Properties predicted by machine learning for materials that may not exist:

[ML-r2SCAN+D3] a-As26Sb14Te53S7 (remark: a learned potential made the glass): estimated gap without tail states = 1.0 eV
[ML-HSE06] amorphous Si49La21Sr16Ti14 oxide (remark: a learned potential made the glass): estimated gap with tail states = 4.9 eV
[ML-HSE06] a-Ga3Sb35Te38Se24 (remark: a learned potential made the glass): estimated gap without tail states = 1.4 eV
[ML-r2SCAN] amorphous 33.3Y2O3·58.2SiO2·8.5Al2O3 (remark: a learned potential made the glass): estimated gap with tail states = 4.6 eV
[ML-HSE06] a-(SiO2)0.953(La2O3)0.047 (remark: a learned potential made the glass): estimated gap with tail states = 6.1 eV
[ML-r2SCAN] amorphous Se73Mg27 oxide (remark: a learned potential made the glass): estimated gap with tail states = 3.2 eV
[ML-HSE06] amorphous Si65La24Al11 oxynitride with 21% N (remark: a learned potential made the glass): estimated gap with tail states = 4.6 eV
[ML-HSE06] a-Ge11Si22Te32Se35 (remark: a learned potential made the glass): estimated gap without tail states = 1.9 eV